Machine-learning estimates for materials that may not exist

We ran ML-r2SCAN+rVV10 with HSE06 band edges on orthorhombic HfSi₂(010) deposited on monoclinic Rb₂PaF₇(201̄) (remark: this method failed a lab check) and found that its φBn is 0.6 eV.